These calculated values have been blurred a little, so none is exact

* silicon-I, Sn_Si–Sb_Si complex: approximate HSE06 E_bind (positive if bound) for Sb_Si^{+} + Sn_Si^{0} ⇌ (Sb_Si–Sn_Si)^{+} 0.19 eV